Rough figures, taken from calculations and perturbed at random

Within approximate HSE06, Cl substituting for C beside a B_Si substitution in 4H-SiC is found to have a binding energy (positive if they attract) (Fermi level at mid-gap) of 2.98 eV.

One F atom in an interstitial position immediately neighbouring Nb on the Zr sublattice in monoclinic ZrO2 [P21/c] was studied in approximate HSE06 (remark: Nb_Zr–F_i can rearrange into a lower defect; the host may rearrange around F_i(0); F_i can rearrange into a lower defect), where its E_B (neutral) equals 2.57 eV.